| compound | space group | case | theory | remark | result |
|---|---|---|---|---|---|
| orthorhombic Au2O3 | Fdd2, orthorhombic | O-site F | ML-DD-RSH-CAM | further charges may be stable | transition level above valence band (+1/0) 1.71 eV |
| cubic Cr | Im-3m, cubic | dilute-limit Ni incorporation | ML-r2SCAN | - | heat of solution from its element 0.53 eV |